Machine-learning estimates, not calculations

At the ML-HSE06 level, a defect pair of an Y-for-Al substitution and vanadium in an interstitial position in alpha-aluminum(III) oxide shows an E_b ((Y_Al–vanadium_i)[+3] formed from Y_Al[0] + vanadium_i[+3], positive means attraction) of 0.28 eV.
According to ML-predicted HSE06, a complex of a V_O vacancy and a Na atom at an interstitial site in HfZrO4 [Pc] (an ordered alloy) (remark: shallow levels aren't counted) has a +1/0 level, VBM-referenced of 4.75 eV.
At the ML-HSE06 level, the V_S-N_i complex in bulk 2H-MoS2 (remark: shallow levels aren't counted) shows a transition level above valence band (0/-1) of 0.65 eV.
According to ML-HSE06, an O interstitial beside C substituting for O in bixbyite In2O3 [Ia-3] has a binding energy (attraction positive) for C_O(+5) + O_i(0) → C_O–O_i(+5) of 2.35 eV.
At the ML-estimated HSE06 level, S on P's site next to interstitial N in zinc-blende InP [F-43m] shows a Fermi-level-dependent binding energy at mid-gap of 0.42 eV.
At the estimated HSE06 level, the first-neighbour pair formed by one Ti atom in place of a host Sn atom and Mn at an interstitial site in litharge-type SnO (remark: shallow levels aren't counted) shows a transition level above valence band (+3/+2) of 0.16 eV.
At the ML-estimated HSE06 level, the first-neighbour pair formed by F occupying one O site and N on the O sublattice in C-type Sc2O3 (remark: shallow levels aren't counted) shows an energy of the +5/+3 transition below the conduction band bottom of 4.65 eV.
According to estimated HSE06, the V_O defect next to a single Na interstitial in cubic Y2O3 [Ia-3] has a fixed-charge binding energy (q = +1) of 0.47 eV.